# Approximate values from a learned model (not calculations)

non-crystalline 52.7Al₂O₃-47.3MgO (mol%) by ML-r2SCAN with HSE06's shift (remark: a learned potential made the glass; this method failed a lab check) => estimated E_Tauc 5.09 eV
non-crystalline 87TiO₂-7.3P₂O₅-5.6Nb₂O₅ (mol%) by ML-r2SCAN with HSE06's shift (remark: a learned potential made the glass; this method failed a lab check) => estimated E_Tauc 4.07 eV
amorphous Si53Zr47 oxynitride with 50% N by ML-r2SCAN with HSE06's shift (remark: a learned potential made the glass; this method failed a lab check) => estimated E_Tauc 3.56 eV
amorphous Sb7Ge11Se82 by ML-r2SCAN with HSE06's shift (remark: a learned potential made the glass; this method failed a lab check) => estimated E_Tauc 1.52 eV
amorphous Si37In28Hf27W8 oxide by ML-r2SCAN with HSE06's shift (remark: a learned potential made the glass; this method failed a lab check) => estimated E_Tauc 4.47 eV
non-crystalline B₀.₇Sc₀.₂₄Si₀.₀₆O₀.₆₁₂N₀.₆₁₂ by ML-r2SCAN with HSE06's shift (remark: a learned potential made the glass; this method failed a lab check) => estimated E_Tauc 4.34 eV
non-crystalline 46PbO-39.1GeO₂-14.9Ta₂O₅ (mol%) by ML-r2SCAN with HSE06's shift (remark: a learned potential made the glass; this method failed a lab check) => estimated E_Tauc 4.11 eV
non-crystalline 92.5TeO₂-7.5Ta₂O₅ (mol%) by ML-r2SCAN with HSE06's shift (remark: a learned potential made the glass; this method failed a lab check) => estimated E_Tauc 3.60 eV